Rough figures, taken from calculations and perturbed at random

compound	space group	system	functional	binding energy (positive if they attract) (Ba_Hf(-2) + Mg_Hf(-2) → Ba_Hf–Mg_Hf(-4)) [eV]
monoclinic HfO2	P21/c	nearest-neighbor pair of Mg replacing a Hf atom and a Ba_Hf substitution	approximate HSE06	-0.26